Machine-learning estimates for possibly hypothetical materials (not simulated directly).

amorphous Sn79In14N7 oxide / ML-r2SCAN (remark: a learned potential made the glass) / static dielectric constant ε$_{0}$: 14.7
a-Si$_{32}$Hf$_{1.3}$O$_{66.7}$ / ML-r2SCAN (remark: a learned potential made the glass) / static dielectric constant ε$_{0}$: 4.01